A fitted model's guesses:

crystal; symmetry; system; theory; remark; transition level above valence band (+1/0) [eV]
GeO4Ti; Cmmm; niobium substituting for titanium; ML-r2SCAN with HSE06 band edges; further charges may be stable; 2.7
CdZn7Te8; F-43m; interstitial Zn; ML-HSE06; further charges may be stable; 1.4
BaLa2O5Pt; P4/mbm; yttrium substituting for barium; ML-r2SCAN with HSE06 band edges; further charges may be stable; 2.8
Mo3Se4Te2; P-6m2; tellurium antisite on the molybdenum site; ML-HSE06; further charges may be stable; 0.4